compound & symmetry & case & theory & remark & defect formation energy with EF halfway between the VBM and CBM [eV] \\
\hline
Co2Ge3S3 & R-3 & F on the S site, in the growth that favours it most & ML-r2SCAN with HSE06 band edges & further charges may be stable & 1.8 \\
CaZn7Te8 & F-43m & Gd on Zn's site, in the growth that favours it most & ML-r2SCAN with HSE06 band edges & further charges may be stable & 1.0 \\